Predictions of a model fitted to DFT for possibly hypothetical materials.

Zn7MgSr3 [Cmcm], (010) face / an ML model of the study of adsorption in HSE06 (starting from r²SCAN's structures) / F adsorption energy (HSE06) -2.4 eV
Sc2BeS4 [Fd-3m] / ML-r2SCAN meta-GGA / low-frequency dielectric constant 15
V2Na4O7 [C2/m] / ML-r2SCAN meta-GGA / electronic part of the relative permittivity (εel) 2.9
Pd2ON2 [I4/mmm], N_O + O_N antisite pair, charge: 0 / ML-r2SCAN meta-GGA / close anti-site pair energy 2.6 eV